These notes report only estimates from a machine-learned model of what the named methods would give, not calculations or measurements. Some random noise has been added.

For the chlorine–nickel complex (ClP–NiIn) in zinc-blende InP (F-43m, #216), the binding energy (positive if they attract) (between neutral defects) expected from ML-estimated HSE06 is 0.8 eV.
In this work, the E_b for neutral defects (positive if bound) for the Ti–Au complex (Ti_Zr–Au_Zr) in baddeleyite (zirconium dioxide) at the ML-estimated HSE06 level is 0.8 eV.
In ML-estimated HSE06, the E_b for neutral defects (> 0 is attractive) associated with the Bi_Sb-Zn_i complex in gallium(III) antimonide-I is 0.6 eV.
Next is a manganese–titanium defect pair (Mn_i–Ti_Hf) in monoclinic HfO2 (P21/c, monoclinic), where ML-estimated HSE06 puts the E_bind (positive means attraction) for neutral defects at about 1.8 eV.
Question: For a Sn atom occupying a Ti lattice site paired with a Zr atom occupying a Ti lattice site in anatase (TiO2), what is the pairing energy (neutral pair from neutral constituents, isolated defects minus complex) in ML-estimated HSE06? Answer: 0.4 eV.
Within ML-estimated HSE06, the Eb (positive if bound) for neutral defects for Au in an interstitial position neighboring S incorporated on the O sublattice in anatase (titanium dioxide) comes to about 1.0 eV.
Using ML-estimated HSE06, we find that the binding energy (positive if they attract) (between neutral defects) for Bi on O's site next to Ti on Zn's site in wurtzite ZnO (P63mc) is 0.9 eV.
